Estimated by a model fitted to DFT

Q: What does ML-predicted DFT-r2SCAN give for vanadium migration by the interstitial mechanism in Y2O3 in Ia-3 (bixbyite, charge +3)?
A: The migration barrier is 1.83 eV.

Q: What does ML-DFT-HSE06 give for vanadium interstitial migration in 3C-carborundum (q = +1)?
A: The migration barrier is 2.99 eV.

Q: What does surrogate DFT-r2SCAN give for migration of the $\mathrm{B_{Hf}}$–$\mathrm{V_{Hf}}$ pair in monoclinic hafnium dioxide (q = -5)?
A: The migration barrier is 2.67 eV.

Q: What does estimated DFT-r2SCAN give for Co interstitial migration in diamond-cubic germanium (q = 0)?
A: The migration barrier is 0.18 eV.